These calculated values have been blurred a little, so none is exact

{"formula": "monoclinic HfO2", "sg": "P21/c, #14", "case": "Sc-on-Hf substitution adjacent to a Sc-on-Hf substitution", "xc": "approximate HSE06 hybrid DFT", "remark": "the host may rearrange around Sc_Hf–Sc_Hf(+2); the host may rearrange around Sc_Hf–Sc_Hf(+1)", "(+2/+1) thermodynamic transition level above the valence band edge [eV]": 0.32}